At the ML model of a dielectric-dependent hybrid+SOC level, the BaTiO₃–Na₀.₅Ag₀.₅SbO₃ heterointerface (substrate: LaAlO₃(001)) (remark: this method failed a lab check) shows a band offset VBM(BaTiO₃) − VBM(Na₀.₅Ag₀.₅SbO₃) of -0.32 eV.
According to ML-r2SCAN meta-GGA, Cr₄ZnMgN₄O₂ [P2₁/m] has a predicted energy gap of 0.38 eV.
At the ML-r2SCAN+U+rVV10 level, a Mn₃Cd₂O₈(1 0 1) slab [P-1] shows an E_vac − E_VBM of 6.60 eV.
According to ML-r2SCAN+rVV10, C₉H₁₁FBr₂Te [P-1] has a G of 5.3 GPa.
According to ML-r2SCAN meta-GGA, a single titanium impurity atom in Au [Fm-3m] has a solution enthalpy referenced to the pure solute element of -1.16 eV.
According to ML-HSE06 hybrid DFT, Mg4ZnS5 [Immm] has a predicted energy gap of 3.15 eV.
At the ML-r2SCAN+rVV10 level, a bilayer of MnSb₂F₁₂ (remark: this method failed a lab check) shows a work of separation of 0.279 J/m².
According to ML-r2SCAN+rVV10 with HSE06 band edges, Fd-3m HfMo2(111) on Fm-3m PbS(100) (remark: this method failed a lab check) has an n-type SBH of 0.09 eV.
At the ML-r2SCAN+rVV10 with HSE06 band edges level, Fd-3m Si(100) on Fd-3m CoCr2O4(110) shows a band offset VBM(Si) − VBM(CoCr₂O₄) of 1.81 eV.
At the ML-r2SCAN+rVV10 level, a-Hf₁₃.₄Zn₁₀.₇Ga₇.₆Si₆.₅O₆₁.₈ (remark: a learned potential made the glass) shows a density ρ of 6.44 g cm⁻³.
According to ML-r2SCAN+rVV10, a-Te₁₈.₈In₁₇.₄O₆₃.₈ (remark: a learned potential made the glass) has a density ρ of 6.03 g cm⁻³.
According to ML-r2SCAN with HSE06 band edges, Ga on Hf's site in HfSnO4 [Cmmm] (in the growth that favours it most) (remark: further charges may be stable) has a formation energy (EF = Eg/2) of 1.14 eV.
At the ML-r2SCAN+rVV10 with HSE06 band edges level, Ni (111) bonded to SnO2-terminated BaSnO₃ (001) shows an n-type SBH of 0.05 eV.
According to ML-r2SCAN, averaged at 300 K, over all directions, ZrPbRa₂O₆ [Amm2] has a mean hole effective mass mh* of 1.84 m0.
According to an ML model of the study of a defect (r2SCAN+rVV10, against HSE06's band edges), Te on I's site in Cs2SnI4Cl2 [I4/mmm] (remark: further charges may be stable) has a ΔHf of the defect at EF = E_VBM + Eg/2 in its most favorable growth limit of 1.10 eV.
At the ML-r2SCAN with HSE06 band edges level, the RhO₂/Si (001) interface, with segregated Li (remark: this method failed a lab check) shows an n-type SBH of 0.56 eV.
At the ML-r2SCAN+rVV10 level, RbGaGe4S10 [P-1] shows a bulk modulus B0 of 15.8 GPa.
According to ML-r2SCAN+rVV10 with HSE06 band edges, SrNb₄O₆ (001) (P4/mmm)/Cs₂P₃ (111) (Fmmm) (remark: this method failed a lab check) has an n-type SBH of 0.51 eV.
According to ML-r2SCAN+rVV10, Y₄ScSb₅ [Immm] has a predicted energy gap of 0.00 eV.
At the ML-r2SCAN meta-GGA level, Cu₅Nd₆Ge₃Te₇ [R-3m] shows an E_f of -1.07 eV/atom.
According to ML-r2SCAN meta-GGA, Fe₉CrNb₃Si₃ [P6₃mc] has an orientation-averaged linear expansion coefficient α(300 K) of 8.4 ppm/K.
According to ML-r2SCAN+rVV10, Ta (110) bonded to NiSi₂ (110) (remark: this method failed a lab check) has a work of separation of 4.22 J/m².
According to ML-r2SCAN with HSE06 band edges, the FeB₄/SiGe (110) interface (remark: this method failed a lab check) has an n-type SBH of 0.65 eV.
According to ML-r2SCAN meta-GGA, Rh3Zn2In2 [C2/m] has a plasma frequency of 4.79 eV.
According to ML-r2SCAN meta-GGA, TeRu₂Pd₂B [P4/mmm] has an orientation-averaged linear expansion coefficient α(300 K) of 10.1 ppm/K.
At the ML-r2SCAN meta-GGA level, InLiRb₂F₆ [Fm-3m] shows a r2SCAN high-frequency relative permittivity of 2.18.
At the ML-r2SCAN meta-GGA level, BaZn₂V₂O₈ [R-3] shows an effective mass of holes of 3.18 m0.
At the ML-r2SCAN with HSE06's shift level, a-ZnSeS (atomic ratio Zn:Se:S = 12:73:15) (remark: a learned potential made the glass; this method failed a lab check) shows a predicted optical band gap Eg from the Tauc plot of 1.46 eV.
At the ML-r2SCAN+U level, Ni₅Cd₁₀Sc₂Lu₂O₂₁ [C2/c] shows a G of 59 GPa.
According to ML-r2SCAN meta-GGA, a CuZrSi(1 0 1) slab [Pnma] has a workfunction of 4.01 eV.
According to ML-r2SCAN meta-GGA, a Nb₂Re₂Ba₃KO₁₂(1 1 0) slab [P-4m2] has a specific surface energy of 1.33 J/m².
According to ML-r2SCAN meta-GGA, neutral V_Co in Co₁₂Mn₄Nd [R-3m] (μ_Co at the Co-rich limit) has an energy of formation of 1.46 eV.